Values estimated by a neural network

[ML-r2SCAN with HSE06 band edges] Be2GeSiAs4 (#82), Cu_Be (remark: further charges may be stable): (-1/0) defect level above the top of the valence band = 0.14 eV